A fitted model's guesses for known or invented materials (not simulated directly)

With ML-r2SCAN+rVV10, we obtain for CdSc<sub>2</sub>BaO<sub>5</sub> (space group I4/mcm, #140) a formation energy of -3.1 eV per atom.
With ML-r2SCAN+rVV10, we obtain for amorphous Si88H7B5 at 2.114 g/cm³ (remark: a learned potential made the glass) a Young's modulus of 100 GPa.